Machine-learning estimates, not calculations

- Pt(111) on Si-ended CoSi(111) (FeSi structure): surrogate r²SCAN+rVV10 (remark: this method has passed no lab check, and failed one on pairs that react) work of separation 4 J/m²
- Cmcm LaRh(010) on Pm-3m ZrRh3(111): surrogate r²SCAN+rVV10 work of separation 2.8 J/m²
- P6/mmm HfB2(11-20) on Pm-3n Mo3Ga(100): surrogate r²SCAN+rVV10 work of separation 4.1 J/m²
- I4/mmm TiAl3(101) on Fd-3m MgCu2(111): surrogate r²SCAN+rVV10 work of separation 3.2 J/m²
- film of rhombohedral PtTe(0001) on fcc Pd(110): surrogate r²SCAN+rVV10 work of separation 2.2 J/m²
- P4/nmm SmSF(001) on Fdd2 Ag2O3(010): surrogate r²SCAN+rVV10 work of separation 1.7 J/m²
- film of trigonal Ti₆O(101̄0) on orthorhombic MoP₂(010): surrogate r²SCAN+rVV10 work of separation 5 J/m²
- Cmcm CaTi2O4(010) on P63mc AlN(10-10): surrogate r²SCAN+rVV10 (remark: this method failed a lab check: work of separation) work of separation 2.4 J/m²